Formula & Space group & Method & Remark & Highest-frequency Γ mode without LO–TO splitting [cm-1] \\
\hline
Cs2Tl2PtO6 & C2/m & ML-r2SCAN+rVV10 & without LO-TO splitting & 540 \\
Sn4GeSe6 & Cc & ML-r2SCAN+rVV10 & without LO-TO splitting & 268 \\
BeSi$_{2}$O$_{5}$ & P-1 & ML-r²SCAN & without LO-TO splitting & 1202 \\
Y$_{3}$CoO$_{6}$ & Cmc2$_{1}$ & ML-r2SCAN+U & without LO-TO splitting & 654 \\
BaSrH$_{2}$Br$_{2}$O$_{2}$ & P2 & ML-r²SCAN & without LO-TO splitting & 3595 \\
Pa6PdI4Br6 & P-1 & ML-r2SCAN+rVV10 & without LO-TO splitting & 195 \\
CuMnF4 & P21/c & ML-r2SCAN+U & without LO-TO splitting & 518 \\
La$_{3}$Al$_{2}$Fe$_{8}$Si$_{4}$C$_{2}$ & C222 & ML-r²SCAN & without LO-TO splitting & 675 \\
Ag2TlGdO4 & Pc & ML-r2SCAN+rVV10 & without LO-TO splitting & 555 \\
Bi2GeO5 & Cmc21 & ML-r²SCAN & without LO-TO splitting & 853 \\
RbNiLaO$_{3}$ & P3m1 & ML-r2SCAN+U & without LO-TO splitting & 644 \\
Tl$_{6}$SeS$_{2}$ & P31m & ML-r2SCAN+rVV10 & without LO-TO splitting & 195 \\
SrBiCuOS2 & P21/m & ML-r²SCAN & without LO-TO splitting & 548 \\
La$_{17}$As$_{3}$O$_{34}$ & P1 & ML-r2SCAN+U & without LO-TO splitting & 805 \\
ThO$_{2}$ & Fm-3m & ML-r²SCAN & without LO-TO splitting & 435 \\
Ti4Ni2N & Fd-3m & ML-r²SCAN & without LO-TO splitting & 571 \\